# ML estimates for real and hypothetical materials

Task: estimate the ML-r²SCAN result for a neutral F vacancy in NiGa8Sn7F40 in P1 (F-rich).
Answer: defect formation enthalpy ΔH_f 4.4 eV

Task: estimate the ML model of the study of adsorption in HSE06+D4 (starting from r2SCAN's structures) result for the (110) surface of Sr3V2O8 in Cmce.
Answer: adsorption energy of oxygen from HSE06 with the D4 dispersion correction 2.9 eV